Estimates from a network trained on simulations (not first-principles results):

According to ML-HSE06 hybrid DFT, Cs2PdBr4Cl2 in P1 has a predicted E_g of 1.72 eV.
At the ML-HSE06 hybrid DFT level, KSi3P2 in C2/m shows a predicted E_g of 1.35 eV.